| Compound | Symmetry | System | Functional | Valence band maximum below the vacuum level [eV] |
|---|---|---|---|---|
| CsSbS2 | P21/c, no. 14 | (10-2) facet | ML-DFT (r2SCAN) | 4.38 |
| TaOsSb | F-43m, no. 216 | (100) facet | ML-DFT (r2SCAN) | 3.87 |
| ZnCo2S4 | C2/m, no. 12 | (001) facet | ML-DFT (r2SCAN) | 5.28 |
| K5InO4 | P21/c, no. 14 | (100) facet | ML-r²SCAN+rVV10 | 2.65 |
| Ag2HgGeSeS3 | Pmn21, no. 31 | (010) facet | ML-r²SCAN+rVV10 | 5.58 |
| Tl2CaO2 | R-3m, no. 166 | (0001) facet | ML-r²SCAN+U+rVV10 | 5.12 |
| Ca2Al6O11 | Pnnm, no. 58 | (101) facet | ML-r²SCAN+rVV10 | 5.86 |
| wurtzite-stannite Cu2CdSiS4 | - | (100) facet | ML-DFT (r2SCAN) | 5.29 |
| HgSb2O6 | P-31m, no. 162 | (10-12) facet | ML-DFT (r2SCAN) | 7.44 |
| CuGa2Si2N5 | P1, no. 1 | (10-2) facet | ML-DFT (r2SCAN) | 4.75 |
| gadolinium oxide | Cmcm, no. 63 | (011) facet | ML-r²SCAN+U+rVV10 | 5.95 |
| CaBiTaO5 | P21, no. 4 | (100) facet | ML-DFT (r2SCAN) | 5.95 |
| Ca4HfTc3Ge4O20 | P-1, no. 2 | (011) facet | ML-DFT (r2SCAN) | 5.04 |
| CeGdO2I2 | P4mm, no. 99 | (001) facet | ML-DFT (r2SCAN) | 4.48 |
| PbGaF7 | P21/c, no. 14 | (10-1) facet | ML-r²SCAN+rVV10 | 9.87 |
| Na8Hf7N12 | C2/m, no. 12 | (100) facet | ML-DFT (r2SCAN) | 1.90 |
| LaYP2O8 | P-1, no. 2 | (2-12) facet | ML-DFT (r2SCAN) | 7.38 |
| Zn2Al2Se5 | P-3m1, no. 164 | (0001) facet | ML-r²SCAN+rVV10 | 4.90 |
| Ti5Pt3O16 | Cmmm, no. 65 | (100) facet | ML-DFT (r2SCAN) | 6.75 |
| Cs2BaGeSe5 | Pnma, no. 62 | (011) facet | ML-r²SCAN+rVV10 | 4.10 |
| SrCeP2 | R-3m | (10-14) surface | ML-DFT (r2SCAN) | 4.09 |
| K2PdC2 | P-3m1 | (10-10) surface | ML-DFT (r2SCAN) | 2.18 |
| Mn13Ge2F24 | P-31c, no. 163 | (0001) facet | ML-r²SCAN+U+rVV10 | 5.42 |
| Lu2HgSiO6 | P42/nnm, no. 134 | (210) facet | ML-r²SCAN+rVV10 | 6.13 |